Values estimated by a neural network for known or invented materials:

| crystal | space group | method | free-carrier plasma frequency [eV] |
|---|---|---|---|
| monoclinic Pt3GeSi2 | P21/m, no. 11 | ML-r²SCAN | 4.24 |